# Properties predicted by machine learning for possibly hypothetical materials (not simulated directly)

- (110) Y2Zn9N8 surface (P213): ML-r2SCAN meta-GGA ionization potential 4.01 eV
- (100) CaLi2SiS4 surface (I-42m): ML-r2SCAN meta-GGA ionization potential 6.80 eV
- (11-26) CrDyO4 surface (R3): ML-r2SCAN+U (remark: 4f levels left out) ionization potential 5.55 eV
- (10-1) Mn2Y2F11 surface (Pm): ML-r2SCAN+U+rVV10 ionization potential 7.24 eV